Estimates, from a fitted model

# ML-estimated enthalpy of formation ΔH_f [eV/atom]; ML-estimated thermal conductivity [W/m·K]; ML-estimated highest optical phonon frequency [meV]; ML-estimated volume per atom [Å³ per atom]
GaTeBr8 = -0.62 0.68 37.3 35
VSnAg (F-43m) = 0.03 2.41 28.3 19.0
NdLu2Nb2AlO11 = -3.5 1.36 110 12.3
CaAs2 (P63/mmc) = -0.76 2.11 30.8 23
WSn = 0.15 14.2 28.2 19.2
Mo0.6Ni1.4 = -0.08 32.1 34.1 12.1
Ti2FeLi = -0.08 21.0 46.9 14.8
CoGeO2 = -1.3 11.9 88.1 12.2